- a-(SiO2)0.817(La2O3)0.095(B2O3)0.089: ML-r2SCAN with HSE06's shift (remark: a learned potential made the glass; this method failed a lab check) refractive index at 633 nm 1.57
- a-(TeO2)0.699(ZrO2)0.208(B2O3)0.093: ML-r2SCAN with HSE06's shift (remark: a learned potential made the glass; this method failed a lab check) refractive index at 633 nm 2.07
- a-Mg0.55Si0.45O0.287N0.775: ML-r2SCAN with HSE06's shift (remark: a learned potential made the glass; this method failed a lab check) refractive index at 633 nm 1.94
- a-(SnO2)0.429(In2O3)0.19(GeO2)0.381: ML-r2SCAN with HSE06's shift (remark: a learned potential made the glass; this method failed a lab check) refractive index at 633 nm 1.99
- a-Hf0.4Zr0.38Si0.22O1.042N0.639: ML-r2SCAN with HSE06's shift (remark: a learned potential made the glass; this method failed a lab check) refractive index at 633 nm 2.30
- a-(GeO2)0.486(SnO2)0.432(In2O3)0.081: ML-r2SCAN with HSE06's shift (remark: a learned potential made the glass; this method failed a lab check) refractive index at 633 nm 1.94
- a-(Lu2O3)0.51(Sc2O3)0.49: ML-r2SCAN with HSE06's shift (remark: a learned potential made the glass; this method failed a lab check) refractive index at 633 nm 2.03
- amorphous Ta76Ba24 oxide: ML-r2SCAN with HSE06's shift (remark: a learned potential made the glass; this method failed a lab check) refractive index at 633 nm 2.00
- a-(Ta2O5)0.439(TiO2)0.331(HfO2)0.23: ML-r2SCAN with HSE06's shift (remark: a learned potential made the glass; this method failed a lab check) refractive index at 633 nm 2.16
- a-Si0.82Al0.14B0.04O0.424N0.99: ML-r2SCAN with HSE06's shift (remark: a learned potential made the glass; this method failed a lab check) refractive index at 633 nm 1.89
- Nb–Ti–O glass (21.2 at.% Nb, 8.6 at.% Ti and 70.2 at.% O): ML-r2SCAN with HSE06's shift (remark: a learned potential made the glass; this method failed a lab check) refractive index at 633 nm 2.23
- amorphous La50Ti35Hf15 oxide: ML-r2SCAN with HSE06's shift (remark: a learned potential made the glass; this method failed a lab check) refractive index at 633 nm 2.13